Surrogate-model predictions

Calculations on Fm-3m Ir(100) on I4/mcm TiSb2(112) with surrogate r²SCAN+rVV10 yield a work of separation of 4.2 J/m².
Calculations on SrHfO3 (010) on top of BiInO3 (100) with surrogate r²SCAN+rVV10 yield a work of separation of 1.3 J/m².
With surrogate r²SCAN+rVV10, we obtain for K (110) on WB (112) (remark: this method has passed no lab check, and failed one on pairs that react) a work of separation of 1.2 J/m².
With surrogate r²SCAN+rVV10, we obtain for Nb2C (011) on top of Cu2ZnGeSe4 (001) (remark: this method failed a lab check: work of separation) a work of separation of 1.9 J/m².
With surrogate r²SCAN+rVV10, we obtain for ZrAl3 (001) on top of YCo5 (11-21) a work of separation of 4.1 J/m².
With surrogate r²SCAN+rVV10, we obtain for Cd (0001) on PtCoO2 (11−20) (remark: this method has passed no lab check, and failed one on pairs that react) a work of separation of 1.8 J/m².
With surrogate r²SCAN+rVV10, we obtain for Zn (0001) on top of SrMoO4 (101) (remark: this method failed a lab check: work of separation) a work of separation of 0.6 J/m².
Calculations on CaMg2As2 (0001) on top of ZnTiO3 (0001) with surrogate r²SCAN+rVV10 yield a work of separation of 1.5 J/m².
With surrogate r²SCAN+rVV10, we obtain for I-42d ZnGeAs2(101) on Pnnm OsAs2(010) a work of separation of 0.9 J/m².
Calculations on Im-3m Cr(110) on P-6m2 WC(10-10) with surrogate r²SCAN+rVV10 yield a work of separation of 5.4 J/m².
With surrogate r²SCAN+rVV10, we obtain for NaHoS2 (10-14) on top of PbClF (001) a work of separation of 0.7 J/m².
With surrogate r²SCAN+rVV10, we obtain for Ti5Si3 (0001) on top of NbSb2 (10-1) a work of separation of 2.3 J/m².
With surrogate r²SCAN+rVV10, we obtain for NbIr3 (100) on top of Ni3Sn4 (001) a work of separation of 3.8 J/m².
With surrogate r²SCAN+rVV10, we obtain for TiC (100) on top of AlSb (110) (remark: this method failed a lab check: work of separation) a work of separation of 1.1 J/m².
Calculations on C2/m Ni3Sn4(20-1) on Pnma ZrGe(001) with surrogate r²SCAN+rVV10 yield a work of separation of 2.5 J/m².
With surrogate r²SCAN+rVV10, we obtain for Cu (100) on top of TiSi2 (001) [Fddd] a work of separation of 3.1 J/m².
Calculations on Na2Se (110) on top of LiAlSi (110) with surrogate r²SCAN+rVV10 yield a work of separation of 0.6 J/m².
Calculations on Im-3m Nb(110) on Pm-3m ScPt(111) with surrogate r²SCAN+rVV10 yield a work of separation of 3.4 J/m².
With surrogate r²SCAN+rVV10, we obtain for V(110) on Mo-ended MoB2(0001) (rhombohedral MoB2 structure) (remark: this method has passed no lab check, and failed one on pairs that react) a work of separation of 5.1 J/m².
With surrogate r²SCAN+rVV10, we obtain for Ta5B6 (010) on top of TiSi2 (001) [Cmcm] a work of separation of 4.1 J/m².
With surrogate r²SCAN+rVV10, we obtain for Cd (0001) on top of YB4 (100) a work of separation of 1.7 J/m².
With surrogate r²SCAN+rVV10, we obtain for Pt2Ge3 (100) on top of Nb2AlC (10-10) a work of separation of 2.5 J/m².
With surrogate r²SCAN+rVV10, we obtain for Pd7Se4 (010) on top of LaLuO3 (001) (remark: this method failed a lab check: work of separation) a work of separation of 1.2 J/m².
Calculations on AlTi4N3 (0001) on top of NaRhO2 (10-14) with surrogate r²SCAN+rVV10 (remark: this method failed a lab check: work of separation) yield a work of separation of 4.1 J/m².
Calculations on P6/mmm YSi2(10-11) on Pm-3m HoHg(100) with surrogate r²SCAN+rVV10 yield a work of separation of 2.3 J/m².
Calculations on PdGe (011) on top of ScSb (100) with surrogate r²SCAN+rVV10 yield a work of separation of 1.2 J/m².
With surrogate r²SCAN+rVV10, we obtain for I-42m Cu2CdSnS4(001) on Pnma CaTiO3(010) a work of separation of 0.9 J/m².
Calculations on Co2Si (100) on top of RbDyO2 (10-14) with surrogate r²SCAN+rVV10 (remark: this method failed a lab check: work of separation) yield a work of separation of 1.8 J/m².
Calculations on P63/mmc V2AlC(10-10) on Pnma BiF3(010) with surrogate r²SCAN+rVV10 (remark: this method failed a lab check: work of separation) yield a work of separation of 0.8 J/m².
Calculations on Ca (111) on NiSi (011) with surrogate r²SCAN+rVV10 (remark: this method has passed no lab check, and failed one on pairs that react) yield a work of separation of 2.7 J/m².
Calculations on Ti6Ge5 (011) on top of Nd2S3 (101) with surrogate r²SCAN+rVV10 (remark: this method failed a lab check: work of separation) yield a work of separation of 1.3 J/m².
With surrogate r²SCAN+rVV10, we obtain for VB2 (10-12) on top of Sr2Nb5O9 (001) a work of separation of 2.9 J/m².